Values estimated by a neural network for materials that may not exist (not simulated directly)

formula, space group, theory, Debye-averaged speed of sound [km s⁻¹]
ZnH9C5N2O5, P-1, ML-r2SCAN+rVV10, 2.42